Ce3Au2Sb3 [P63/mmc], neutral Sb vacancy, Sb-rich; ML-r2SCAN+rVV10; E<sub>form</sub>: 3.2 eV
KH<sub>2</sub>PO<sub>3</sub>S [Cm], neutral v<sub>O</sub>, O-rich; ML-DFT (r2SCAN); E<sub>form</sub>: 3.6 eV
In<sub>6</sub>WO<sub>12</sub> [R-3], neutral v<sub>O</sub>, O-rich; ML-DFT (r2SCAN); E<sub>form</sub>: 4.0 eV
Ga<sub>3</sub>Si<sub>5</sub>S<sub>3</sub>O<sub>10</sub> [P2<sub>1</sub>/c], neutral v<sub>O</sub>, O-rich; ML-DFT (r2SCAN); E<sub>form</sub>: 5.1 eV
Mn<sub>3</sub>Ni<sub>7</sub> [C2/m], neutral v<sub>Mn</sub>, Mn-rich; ML-DFT (r2SCAN); E<sub>form</sub>: 2.3 eV
ordered CaTe<sub>0.125</sub>S<sub>0.875</sub> [Fm-3m], neutral v<sub>S</sub>, S-rich; ML-DFT (r2SCAN); E<sub>form</sub>: 5.3 eV
TlLaW<sub>2</sub>O<sub>8</sub> [I-4], neutral v<sub>W</sub>, W-rich; ML-DFT (r2SCAN); E<sub>form</sub>: 11.3 eV
ordered BaTe<sub>0.75</sub>S<sub>0.25</sub> [P2/c], neutral v<sub>S</sub>, S-rich; ML-r2SCAN+rVV10; E<sub>form</sub>: 5.1 eV
CaCdAsH [R-3m], neutral v<sub>As</sub>, As-rich; ML-DFT (r2SCAN); E<sub>form</sub>: 2.5 eV
ZnTiO<sub>3</sub> [R3c], neutral v<sub>O</sub>, O-rich; ML-DFT (r2SCAN); E<sub>form</sub>: 5.3 eV
Au8Ge5P11 [Pmma], neutral Au vacancy, Au-rich; ML-DFT (r2SCAN); E<sub>form</sub>: 0.6 eV
Nb<sub>12</sub>Ru<sub>6</sub>Sn [Im-3], neutral v<sub>Nb</sub>, Nb-rich; ML-DFT (r2SCAN); E<sub>form</sub>: 2.3 eV
Be<sub>4</sub>Cd<sub>2</sub>Fe<sub>4</sub>HgTe<sub>13</sub> [P2<sub>1</sub>], neutral v<sub>Te</sub>, Te-rich; ML-r2SCAN+rVV10; E<sub>form</sub>: 1.9 eV
KScTe<sub>2</sub> [R-3m], neutral v<sub>Te</sub>, Te-rich; ML-r2SCAN+rVV10; E<sub>form</sub>: 3.9 eV
Li<sub>8</sub>PbBi<sub>2</sub>ZnO<sub>12</sub> [P2], neutral v<sub>O</sub>, O-rich; ML-DFT (r2SCAN); E<sub>form</sub>: 1.5 eV
Rb<sub>2</sub>VSe<sub>3</sub> [Cmcm], neutral Va<sub>Se</sub>, Se-rich; ML-r2SCAN+rVV10; E<sub>form</sub>: 2.7 eV